Estimates from a network trained on simulations for possibly hypothetical materials:

Crystal & Symmetry & System & Theory & Remark & Result \\
\hline
P-3m1 Ag2F(10-10) on P-3m1 La2O3(01-11) & - & - & ML-r²SCAN+rVV10 with HSE06 band edges & this method failed a lab check & n-type Schottky barrier height 3.40 eV \\
KSb$_5$Nb$_4$O$_{18}$ & P$\bar{3}$m1 & - & ML-DFT-r2SCAN & - & compression modulus 38.6 GPa \\
InP/Cd0.625Mg0.375S0.0625Se0.9375 on InP(001) & - & - & ML-HSE06 + spin-orbit coupling & this method failed a lab check & ΔE$_c$ (second layer relative to the first layer) 0.06 eV \\
Cu$_3$TiV$_8$(001) surface & Cm & - & ML-DFT-r2SCAN & - & surface energy 2.10 J m-2 \\
Ti$_3$CuN(321) surface & Pm$\bar{3}$m & - & ML-DFT-r2SCAN & - & workfunction 3.44 eV \\
HfAs2O7 & C2/c & - & ML-r²SCAN+U and HSE06 & - & ion-clamped dielectric constant 3.13 \\
a-Al$_2$O$_3$/MoY interface & - & - & ML-DFT-r2SCAN & a learned potential made the glass; this method failed a lab check & metal gate effective work function 3.39 eV \\
copper gallium sulfide (CuGaS$_2$) & Pca2$_1$ & - & ML-DFT-r2SCAN & - & CBM effective mass 0.187 m₀ \\
Sr$_3$Mg$_5$F$_{16}$ & P2$_1$/m & F monovacancy (V$_{F}$) & an ML model of the study of a defect (r²SCAN+rVV10, against HSE06's band edges) & further charges may be stable & ΔE$_f$ of the defect at midgap under optimal growth conditions for its formation -1.55 eV \\
SrNiAlO6 & P312 & - & ML-r²SCAN+rVV10 & - & estimated VBM–CBM gap 1.24 eV \\
Li$_2$CrGe & Fm$\bar{3}$m & Cr_Ge + Ge_Cr antisite pair, charge: 0 & ML-DFT-r2SCAN & - & ΔE for site exchange of a nearby atom pair 1.49 eV \\
CaVO$_3$F(101) surface & Pnma & - & ML-r²SCAN+rVV10 & - & ionisation energy 7.16 eV \\
In0.625Ga0.375P/In0.875Ga0.125P on AlP0.6875Sb0.3125(001) & - & - & ML-HSE06 + spin-orbit coupling & this method failed a lab check & ΔE$_c$ (second layer relative to the first layer) -0.15 eV \\
ordered ZrTe$_2$Se$_{0.75}$S$_{0.25}$(101) surface & Pm & - & ML-DFT-r2SCAN & - & surface energy 0.15 J m-2 \\
NdTe(100) deposited on HfB$_{12}$(110) & - & - & ML-r²SCAN+rVV10 & this method failed a lab check & work per unit area to separate the interface into two free surfaces 2.16 J m-2 \\
Bi$_4$O$_5$(001) surface & I4/m & - & ML-RPBE & - & RPBE adsorption energy of N 1.33 eV \\
YGe$_7$I$_{16}$ & P$\bar{3}$m1 & - & ML-r²SCAN+rVV10 & - & compression modulus 16.9 GPa \\
Bi$_5$Nb$_2$O$_{12}$(11$\bar{2}$) surface & C2/m & - & ML-DFT-r2SCAN & - & surface energy 0.38 J m-2 \\
a-HfSiO$_4$/crystalline Ti$_3$Mo interface & - & - & ML-DFT-r2SCAN & a learned potential made the glass & W$_{sep}$ (unrelaxed) 3.26 J m-2 \\
Hf$_3$MnTa$_{12}$ & P4/mmm & - & ML-DFT-r2SCAN & - & Drude plasma energy ħΩ_p 4.78 eV \\
FePd$_5$ & Cmmm & - & ML-DFT-PBEsol & - & electron-phonon resistivity at 300 K 5.3 uOhm cm \\
Ca$_2$GaNbO$_6$ & P2$_1$/c & - & ML-DFT-HSE06 & - & ion-clamped dielectric constant 4.16 \\
TiAl(101) on Y2O3(110) (bixbyite structure) & - & - & ML-r²SCAN+rVV10 & this method failed a lab check & reversible work per unit area to separate the interface into two free surfaces 1.47 J m-2 \\
amorphous P1O1.71Zn0.19 on 4H-SiC & - & - & ML-r²SCAN with hybrid band edges & a learned potential made the glass; this method failed a lab check & ΔE$_c$ (insulator relative to the semiconductor) 3.90 eV \\